Properties predicted by machine learning for materials that may not exist (not simulated directly):

Within ML-r2SCAN with HSE06 band edges, interstitial H in BaNbSbO6 (P-31c) (remark: further charges may be stable) is found to have a transition level above valence band (+1/0) of 3.54 eV.